compound  functional  remark  result
InGaAs (43.75% In)/In$_{0.125}$Al$_{0.125}$Ga$_{0.75}$Sb heterostructure on InAs(001)  ML-HSE06 + spin-orbit coupling  this method failed a lab check  conduction-band edge of In$_{0.125}$Al$_{0.125}$Ga$_{0.75}$Sb above that of In$_{0.4375}$Ga$_{0.5625}$As 0.89 eV
InAlSb (6.25% In)/Zn$_{0.625}$Cd$_{0.375}$S$_{0.0625}$Se$_{0.625}$Te$_{0.3125}$ heterostructure on InAs(001)  ML-HSE06 + spin-orbit coupling  this method failed a lab check  conduction-band edge of Zn$_{0.625}$Cd$_{0.375}$S$_{0.0625}$Se$_{0.625}$Te$_{0.3125}$ above that of In$_{0.0625}$Al$_{0.9375}$Sb -0.82 eV
Hg0.3125Zn0.625Cd0.0625S0.625Se0.375/Si0.40625Ge0.59375 on GaAs(001)  ML-HSE06 + spin-orbit coupling  this method failed a lab check  conduction-band edge of Si$_{0.40625}$Ge$_{0.59375}$ above that of Hg$_{0.3125}$Zn$_{0.625}$Cd$_{0.0625}$S$_{0.625}$Se$_{0.375}$ 0.40 eV
magnesium telluride/Hg$_{0.5}$Mg$_{0.5}$S$_{0.125}$Se$_{0.125}$Te$_{0.75}$ heterostructure on CdTe(001)  ML-HSE06 + spin-orbit coupling  this method failed a lab check  conduction-band edge of Hg$_{0.5}$Mg$_{0.5}$S$_{0.125}$Se$_{0.125}$Te$_{0.75}$ above that of MgTe -1.38 eV
AlAs/In0.125Al0.875P on GaAs(001)  ML-HSE06 + spin-orbit coupling  this method failed a lab check  conduction-band edge of In$_{0.125}$Al$_{0.875}$P above that of AlAs -0.32 eV
AlAs/In0.25Ga0.75As0.625P0.375 on GaAs(110)  ML-HSE06 + spin-orbit coupling  this method failed a lab check  conduction-band edge of In$_{0.25}$Ga$_{0.75}$As$_{0.625}$P$_{0.375}$ above that of AlAs -0.10 eV
Al0.5625Ga0.4375As/In0.4375Al0.5Ga0.0625P on GaAs(001)  ML-HSE06 + spin-orbit coupling  this method failed a lab check  conduction-band edge of In$_{0.4375}$Al$_{0.5}$Ga$_{0.0625}$P above that of Al$_{0.5625}$Ga$_{0.4375}$As -0.25 eV
In0.125Ga0.875As0.875P0.125/AlAs0.5625P0.4375 on GaAs(001)  ML-HSE06 + spin-orbit coupling  this method failed a lab check  conduction-band edge of AlAs$_{0.5625}$P$_{0.4375}$ above that of In$_{0.125}$Ga$_{0.875}$As$_{0.875}$P$_{0.125}$ -0.03 eV
AlGaAs (81.25% Al)/indium phosphide heterostructure on Ge(110)  ML-HSE06 + spin-orbit coupling  this method failed a lab check  conduction-band edge of InP above that of Al$_{0.8125}$Ga$_{0.1875}$As -0.35 eV
InGaAs (25% In)/AlGaP (93.75% Al) heterostructure on In$_{0.125}$Ga$_{0.875}$P(110)  ML-HSE06 + spin-orbit coupling  this method failed a lab check  conduction-band edge of Al$_{0.9375}$Ga$_{0.0625}$P above that of In$_{0.25}$Ga$_{0.75}$As -0.03 eV
AlGaAs (43.75% Al)/AlAs$_{0.1875}$P$_{0.5625}$Sb$_{0.25}$ heterostructure on In$_{0.0625}$Al$_{0.9375}$As(001)  ML-HSE06 + spin-orbit coupling  this method failed a lab check  conduction-band edge of AlAs$_{0.1875}$P$_{0.5625}$Sb$_{0.25}$ above that of Al$_{0.4375}$Ga$_{0.5625}$As -0.39 eV
In$_{0.1875}$Ga$_{0.8125}$As$_{0.6875}$Sb$_{0.3125}$/In$_{0.1875}$Al$_{0.375}$Ga$_{0.4375}$Sb heterostructure on Zn$_{0.625}$Cd$_{0.375}$Se(001)  ML-HSE06 + spin-orbit coupling  this method failed a lab check  conduction-band edge of In$_{0.1875}$Al$_{0.375}$Ga$_{0.4375}$Sb above that of In$_{0.1875}$Ga$_{0.8125}$As$_{0.6875}$Sb$_{0.3125}$ 0.50 eV